Estimates, from a fitted model

For each compound: ML-estimated melting temperature T_m [kelvin]; ML-estimated volume modulus [GPa]; ML-estimated thermal conductivity [W/mK]; ML-estimated Debye temperature Θ_D [kelvin]
Sr2CaCuSn2 | 1278 40 1.09 240
LuCu | 1352 80 43.2 250
B3Ir7 | 1805 340 14.3 300
RbInSnSe4 | 973 17 0.76 150
Na3TbCl6 | 858 21 1.08 230
Tm2TiS5 | 1696 90 1.38 320
CeGa16Pt9 | 1266 140 14.1 250
Mg3BeTe4 | 1336 44 4.44 220
hafnium(IV) bromide | 685 12 0.90 120
Na2PtC4Bi4 | 899 40 3.87 160
Ca3Cd | 967 24 58 220
SrFe4O7 | 1748 140 4.98 460
K9Ce3TlPb2Cl23 | 854 20 0.55 190
CeCs8O6 | 1003 28 0.76 150
K2ZnGe5O12 | 1318 69 2.44 400
Tl2Zn3(SnS4)2 | 1018 30 0.95 210
Tb3BeSiAs3P2 | 1758 80 2.20 330
H4CLi2O | 596 20 2.99 530
Pd2Ir | 1918 240 89 340
NaSeCP (Pnma) | 596 16 2.06 180
NaReO3 | 1579 170 28.6 470
RbBaGe2 | 1088 22 0.88 170
Na2SmF5 | 1141 53 2.05 360
CsHgMnBr5 | 673 14 0.440 110